Sr<sub>0.5</sub>Ba<sub>0.5</sub>ZrO<sub>3</sub>/KNbO<sub>3</sub> heterojunction, coherently strained to (001)-oriented SrHf<sub>0.75</sub>Ti<sub>0.25</sub>O<sub>3</sub> by an ML model of a dielectric-dependent hybrid + spin-orbit coupling (remark: this method failed a lab check) → electron barrier from the first layer into the second -2.18 eV
Co<sub>4</sub>Sb<sub>3</sub>As (P2<sub>1</sub>/m), neutral missing As atom, at the As-rich extreme by ML-DFT (r2SCAN) → defect formation energy 2.21 eV